ML-r2SCAN+rVV10 with HSE06 band edges predicts that tetragonal barium titanate (100)/copper gallium sulfide (110) has a valence offset (film less substrate) of -1.86 eV. ML-r2SCAN gives ordered SbGe0.5Si0.5 (I-42d, tetragonal) a mean electron mass of 0.242 m_e. ML-r2SCAN predicts that Gd4PtCd (F-43m) has a bulk modulus of 59 GPa. ML-r2SCAN+U and HSE06 gives MnRu2O6 (Pbcn) a static permittivity of 24.8. ML-r2SCAN+rVV10 gives magnesium (0001) on a ruthenium diboride (210) substrate (remark: this method failed a lab check) a work of separation of 2.54 J/m². ML-r2SCAN+rVV10 gives a Va(Sr)[0] center in Sr4MgZr3Te2S9 (Pnma, orthorhombic) (Sr-rich) a defect formation energy of 5.91 eV. ML-r2SCAN+rVV10 predicts that (SiO2)0.718(Al2O3)0.224(B2O3)0.058 glass (remark: a learned potential made the glass) has a Young's modulus of 74 GPa. an ML model of the study of adsorption in HSE06+D4 (starting from r2SCAN+rVV10's structures) gives the (11-20) surface plane of Ba4PtTeS4 (R3m, rhombohedral) an adsorption energy of O by HSE06+D4 of 0.81 eV. ML-r2SCAN+rVV10 predicts that the (001) surface plane of Na2Pb3CeSe6 (C2/m, monoclinic) has a surface energy of 0.45 J/m2. ML-r2SCAN predicts that Ge0.55La0.25Y0.2O1.291N0.323 glass (remark: a learned potential made the glass) has a formation energy of -2.48 eV/atom. ML-r2SCAN gives the (101) surface plane of Al2Be (I4/mcm, tetragonal) a surface energy of 1.18 J/m2. ML-HSE06 predicts that a Va(Te) center in K2MgTe2 (Ibam, orthorhombic) (remark: further charges may be stable) has a transition level above valence band (0/-1) of 3.28 eV. ML-r2SCAN+rVV10 gives amorphous Si21B38N41 at 2.064 g/cm³ (remark: a learned potential made the glass) a formation energy of -0.62 eV/atom. ML-r2SCAN gives NbRhPt (Cmcm, orthorhombic) a plasma frequency of 4.22 eV. ML-r2SCAN gives Si0.65Al0.29Y0.06O0.97N0.57 glass (remark: a learned potential made the glass) a formation energy of -2.25 eV/atom. ML-r2SCAN+rVV10 predicts that scandium trialuminide (111) on a cobalt disilicide (111) substrate (remark: this method failed a lab check) has a work of separation of 2.78 J/m².